Surrogate-model predictions

- P3m1 CuScS2(11-20) on F-43m TiNiSn(110): estimated r2SCAN+rVV10 interface separation energy 1.68 J/m^2
- V₂O₅(001)/CaH₂(001): estimated r2SCAN+rVV10 interface separation energy 0.88 J/m^2
- HfS₂(0001)/CaAgAs(101̄0): estimated r2SCAN+rVV10 interface separation energy 0.68 J/m^2
- Ce(111) deposited on LaInO₃(010): estimated r2SCAN+rVV10 (remark: this method failed a lab check: a work of adhesion's change between two substrates) work of interfacial separation per unit area 3.84 J/m^2
- CaMoO₄(001)/HfO₂(001) [Pbca]: estimated r2SCAN+rVV10 interface separation energy 1.57 J/m^2
- Pt₂Te₃(0001)/KI(110): estimated r2SCAN+rVV10 (remark: this method failed a lab check: work of separation) interface separation energy 0.23 J/m^2
- Ca₃V₂O₈(112̄)/Ag₂O₃(010): estimated r2SCAN+rVV10 interface separation energy 1.57 J/m^2
- P-3m1 SiTe2(0001) on I41/amd HfSiO4(100): estimated r2SCAN+rVV10 (remark: this method failed a lab check: work of separation) interface separation energy 0.25 J/m^2